# Neural-network predictions for known or invented materials (not calculations)

Q: What does ML-DFT (r2SCAN) give for SrAu11Ga [C2/m]?
A: The interband ε2 at 1 eV is 45.

Task: estimate the ML-DFT (r2SCAN) result for Ni5Te4 [Fm-3c].
Answer: ρ_calc 8.0 g cm⁻³

Task: estimate the ML-r²SCAN+rVV10 with HSE06 band edges result for the FeSe2 (101)/CuAlTe2 (001) heterointerface.
Answer: barrier height for electrons going from CuAlTe2 to FeSe2 -0.2 eV

Q: What does ML-r²SCAN shifted to the HSE06 gap give for Zn4ZrTi3N8 [Cm]?
A: The optical birefringence at 589 nm is 0.20.

Task: estimate the ML-DFT (r2SCAN) result for CaZn6AlAs3 [P-6m2].
Answer: abs. cross section per particle volume (small sphere in water, 400–700 nm) 8.0 μm²/μm³

Task: estimate the ML-DFT (r2SCAN) result for NiScMg2 [P4/mmm].
Answer: interband ε2 at 1.25 eV 16

Q: What does ML-DFT (r2SCAN) give for Re2AgB2 [P4/mbm]?
A: The largest atomic magnetic moment is 0.24 μB.

Task: estimate the ML-r²SCAN shifted to the HSE06 gap result for BaKCr2O8 [P-1].
Answer: α_dir(589 nm) 0 per μm